Estimated by a model fitted to DFT

Calculations on I4/mcm Ta2Ni(101) on Pnma Pd3B(110) with ML-predicted r²SCAN+rVV10 yield a work of separation W_sep of 4.53 J m-2.
With ML-predicted r²SCAN+rVV10, we obtain for LaRh₂(111) on a NbRh₃(111) substrate a work of separation W_sep of 3.52 J m-2.
Calculations on Ru(101̄0) on a MgGeP₂(101) substrate with ML-predicted r²SCAN+rVV10 (remark: this method failed a lab check: work of separation) yield a work of separation W_sep of 2.94 J m-2.
With ML-predicted r²SCAN+rVV10, we obtain for α-W(110) on a RbYS₂(0001) substrate (remark: this method failed a lab check: work of separation) a work of separation W_sep of 0.28 J m-2.